The ML-estimated room-temperature thermal conductivity of F-43m Al0.27In0.73As is close to 5.4 W/(m K).

CuAs2 is characterized by a room-temperature ML-estimated total thermal conductivity of 13 W m⁻¹ K⁻¹.

ErMg4B3O10 has an ML-estimated thermal conductivity of 4.0 W m⁻¹ K⁻¹ at room temperature.

Quick answer: Cd0.9Ca0.1F2 has a room-temperature ML-estimated room-temperature thermal conductivity of 2.08 W/(m K).